Estimates, from a fitted model

For each compound: ML-estimated band gap [eV]; ML-estimated total thermal conductivity [W/(m K)]; ML-estimated heat of formation [eV/atom]; ML-estimated electronic permittivity; ML-estimated atomic volume [Å³]
Cs0.61Rb0.39SnI3, 1.39 0.294 -1.00 6.1 44.3
Gd4InSbS9, 2.11 0.71 -1.71 7.4 22.6
As0.7H3Sb0.3OF6, 6.17 1.16 -1.86 1.9 11.59
LiInTe2O6, 4.12 1.59 -1.52 4.0 14.17
orthorhombic Cs0.64Rb0.36SnI3 (Pnma), 1.57 0.266 -1.00 5.5 43.9
Cu0.71Ag0.29InTe2, 0.92 1.80 -0.31 10 30.5
K1.92Ag0.08O, 2.41 1.76 -1.23 2.9 22.5
CsNaO, 2.85 1.18 -1.33 3.4 21.7
monoclinic Pb2WSeO7 (P21), 3.61 0.88 -1.55 4.6 15.37
YWN3, 2.02 7.4 -1.06 6.9 14.26
Sr2LaSbO6, 4.04 2.07 -2.96 3.8 14.91
Ca0.21Zn0.79O, 3.48 6.7 -2.09 3.6 12.73
CdTe0.1Se0.9, 1.61 3.19 -0.70 6.4 28.4
Cs2NaMnCl6, 2.25 0.85 -1.94 3.1 28.0
cubic K0.04Na0.96I (Fm-3m), 5.74 1.33 -1.50 3.0 34.4
SiB3AgO7, 4.87 3.08 -2.51 2.7 10.49
Mg2GeSnP4, 1.98 8.9 -0.41 8 23.2
MgS0.8Dy0.2O4, 7.71 2.88 -2.45 2.5 11.76
Al0.93Te0.06Sb1.07, 1.49 11.5 -0.26 11 29.3
monoclinic GePSe3 (P21/c), 1.91 1.97 -0.25 9 25.2
Ga0.99B0.01P, 2.23 50.0 -0.50 9 20.1
LiMgP0.64V0.36O4, 3.59 2.81 -2.76 2.9 10.34
In0.03Sn0.97Se, 0.83 1.33 -0.44 18 27.0
NaVCu3Te4, 0.96 1.45 -0.40 8 25.8